crystal	symmetry	system	theory	remark	result
CsCuNpS3	Cmcm	temperature: 300	ML-r2SCAN+rVV10	-	mean lattice thermal conductivity with one isotope of each element at 300 K by the Boltzmann equation in r2SCAN 3.15 W/(m K)
film of hexagonal Ti2GaN(0001) on monoclinic TaON(11-1)	-	-	ML-r2SCAN+rVV10 with HSE06 band edges	this method failed a lab check	electron barrier 0.35 eV
AcAgO3	Pnma	-	ML-hybrid DFT (HSE06)	-	electronic permittivity 5.98
a-Si22.4Sc13.1O64.5	-	-	ML-hybrid DFT (HSE06)	a learned potential made the glass	predicted gap with tail states 5.60 eV
amorphous yttrium-germanium-arsenic-selenium (6 at.% Y, 4 at.% Ge, 3 at.% As and 87 at.% Se)	-	-	ML-r2SCAN with HSE06's shift	a learned potential made the glass; this method failed a lab check	predicted Tauc gap 1.50 eV
amorphous Co53Si33Ti14 oxide	-	-	ML-DFT (r2SCAN)	a learned potential made the glass	static dielectric constant 9.7
Fe8RuPd2	No. 2	-	ML-DFT (r2SCAN)	-	predicted band gap 0.00 eV
LiCuAlMo3O12	No. 2	-	ML-DFT (r2SCAN)	-	mean lattice thermal conductivity with one isotope of each element at 300 K by the Boltzmann equation in r2SCAN 1.80 W/(m K)
a-SiO2/a-HfO2 interface with Zr–W oxide interlayer (cation ratio 75:25)	-	-	ML-DFT (r2SCAN)	a learned potential made the glass; this method failed a lab check; the HfO2 is largely crystalline	threshold shift -0.124 V
TaZn in contact with HfO2	-	-	ML-DFT (r2SCAN)	a learned potential made the glass; this method failed a lab check	effective work function 3.80 eV
LaGaN2	No. 61	-	ML-hybrid DFT (HSE06)	-	predicted band gap 3.14 eV
MgGa2O4 (magnesium gallate)	No. 227	neutral point defect V_Mg, in the magnesium-rich limit	ML-DFT (r2SCAN)	-	formation energy 9.64 eV
BaBiInCeS6	No. 7	-	ML-HSEsol	-	electronic permittivity 7.82
MnCoSi4 (110)	No. 87	-	an ML model of the study of adsorption in HSE06 (starting from r2SCAN's structures)	-	adsorption energy of H by HSE06 -0.40 eV
ScMgMn4Ga2	No. 166	-	ML-DFT (r2SCAN)	-	formation energy -0.18 eV per atom
NiTi2O5	No. 63	-	ML-DFT (r2SCAN)	-	mean electron effective mass 2.68 electron masses